| Crystal | Theory | Remark | Elastic modulus (E) [GPa] |
|---|---|---|---|
| amorphous gallium-germanium-antimony-sulfur (9 at.% Ga, 22 at.% Ge, 48 at.% Sb and 21 at.% S) | ML-r²SCAN+rVV10 | a learned potential made the glass | 40.4 |
| amorphous calcium-titanium-magnesium (61 at.% Ca, 26 at.% Ti and 13 at.% Mg) | ML-r2SCAN | a learned potential made the glass; the modulus is about 15% above a fully relaxed glass's | 22.6 |
| amorphous Al30.4Hf7.8Sr5.2O36.8N19.8 | ML-r²SCAN+rVV10 | a learned potential made the glass | 146 |
| amorphous In69Hf26Mg5 oxide | ML-r²SCAN+rVV10 | a learned potential made the glass | 116 |
| amorphous Si35.7Sr3.2B1.6O24.4N35.1 | ML-r²SCAN+rVV10 | a learned potential made the glass | 152 |
| amorphous As34In14P6Se46 | ML-r²SCAN+rVV10 | a learned potential made the glass | 23.8 |
| amorphous Hf33.2Al3.3O47.6N15.9 | ML-r²SCAN+rVV10 | a learned potential made the glass | 162 |
| amorphous iron-hafnium-silicon-boron (43 at.% Fe, 16 at.% Hf, 14 at.% Si and 27 at.% B) | ML-r2SCAN | a learned potential made the glass; the modulus is about 15% above a fully relaxed glass's | 181 |
| amorphous Sn22In7.5Zn2.8Ge3.2O64.5 | ML-r²SCAN+rVV10 | a learned potential made the glass | 118 |
| amorphous Si22.8Mg21.1O34.8N21.3 | ML-r²SCAN+rVV10 | a learned potential made the glass | 141 |
| amorphous Si35.1Zr7.2O4N53.7 | ML-r²SCAN+rVV10 | a learned potential made the glass | 216 |
| amorphous Te72Ni28 oxide | ML-r²SCAN+rVV10 | a learned potential made the glass | 48.5 |
| amorphous cobalt-hafnium-boron (71 at.% Co, 14 at.% Hf and 15 at.% B) | ML-r2SCAN | a learned potential made the glass; the modulus is about 15% above a fully relaxed glass's | 161 |
| amorphous Al23.1B18.2O52.3N6.5 | ML-r²SCAN+rVV10 | a learned potential made the glass | 113 |
| amorphous gallium-selenium-sulfur (45 at.% Ga, 49 at.% Se and 6 at.% S) | ML-r²SCAN+rVV10 | a learned potential made the glass | 44.5 |
| amorphous W43In32Ni25 oxide | ML-r²SCAN+rVV10 | a learned potential made the glass | 62 |
| amorphous cobalt-titanium-phosphorus (58 at.% Co, 14 at.% Ti and 28 at.% P) | ML-r2SCAN | a learned potential made the glass; the modulus is about 15% above a fully relaxed glass's | 180 |
| amorphous C:H (68 at.% C and 32 at.% H, 2.910 g/cm3) | ML-r²SCAN+rVV10 | a learned potential made the glass | 608 |
| amorphous Si31.2Zr8.8O20.4N39.6 | ML-r²SCAN+rVV10 | a learned potential made the glass | 171 |
| amorphous magnesium-boron-hydrogen (62 at.% Mg, 15 at.% B and 23 at.% H, 2.148 g/cm3) | ML-r²SCAN+rVV10 | a learned potential made the glass | 63 |
| amorphous Hf22.4Sr7.8Si3.2Ta2.1O64.4 | ML-r²SCAN+rVV10 | a learned potential made the glass | 107 |
| amorphous Mg34.2Ba20.1O28.8N16.9 | ML-r²SCAN+rVV10 | a learned potential made the glass | 62 |
| amorphous iron-nickel-boron (73 at.% Fe, 6 at.% Ni and 21 at.% B) | ML-r2SCAN | a learned potential made the glass; the modulus is about 15% above a fully relaxed glass's | 176 |
| amorphous Hf21.3Zr7.2Lu5.8O65.7 | ML-r²SCAN+rVV10 | a learned potential made the glass | 142 |
| amorphous Zr29.3Te4O66.7 | ML-r²SCAN+rVV10 | a learned potential made the glass | 122 |
| amorphous cobalt-nickel-copper (69 at.% Co, 16 at.% Ni and 15 at.% Cu) | ML-r2SCAN | a learned potential made the glass; the modulus is about 15% above a fully relaxed glass's | 141 |
| amorphous gallium-tellurium (13 at.% Ga and 87 at.% Te) | ML-r²SCAN+rVV10 | a learned potential made the glass | 20.4 |
| amorphous tantalum-nickel-niobium (56 at.% Ta, 25 at.% Ni and 19 at.% Nb) | ML-r2SCAN | a learned potential made the glass; the modulus is about 15% above a fully relaxed glass's | 134 |
| amorphous yttrium-antimony-selenium (15 at.% Y, 60 at.% Sb and 25 at.% Se) | ML-r²SCAN+rVV10 | a learned potential made the glass | 35.8 |
| amorphous Al68Hf11La11Si10 oxynitride with 32% N | ML-r²SCAN+rVV10 | a learned potential made the glass | 151 |
| amorphous Ta21.7Hf5.3Zr2.7O70.3 | ML-r²SCAN+rVV10 | a learned potential made the glass | 103 |
| amorphous zirconium-cobalt-tungsten-tantalum (45 at.% Zr, 34 at.% Co, 11 at.% W and 10 at.% Ta) | ML-r2SCAN | a learned potential made the glass; the modulus is about 15% above a fully relaxed glass's | 96 |